## Os (0001)/ZrSiO₄ (100) (zircon structure) interface
ML-r2SCAN+rVV10 results
remark: this method failed a lab check
work of separation: 1.12 J/m2

## Cu (001)/NaF (110) (rock salt structure) interface
ML-r2SCAN+rVV10 results
remark: this method failed a lab check
work of separation: 0.57 J/m2

## Cr (110)/LiGaO₂ (010) (β-NaFeO2 structure) interface
ML-r2SCAN+rVV10 results
remark: this method failed a lab check
work of separation: 2.20 J/m2

## Li (110)/TaN (10−11) (ε-TaN structure) interface
ML-r2SCAN+rVV10 results
remark: this method failed a lab check
work of separation: 2.32 J/m2

## Ru (0001)/NiGe (210) (MnP structure) interface
ML-r2SCAN+rVV10 results
remark: this method failed a lab check
work of separation: 3.40 J/m2

## Al₃Sc (111)/HfO₂ (100) (polar orthorhombic hafnia structure) interface
ML-r2SCAN+rVV10 results
remark: this method failed a lab check
work of separation: 1.43 J/m2

## Pd (001)/TaN (11−20) (ε-TaN structure) interface
ML-r2SCAN+rVV10 results
remark: this method failed a lab check
work of separation: 2.69 J/m2

## AgMg (110)/SiO₂ (111) (α-cristobalite structure) interface
ML-r2SCAN+rVV10 results
remark: this method failed a lab check
work of separation: 0.98 J/m2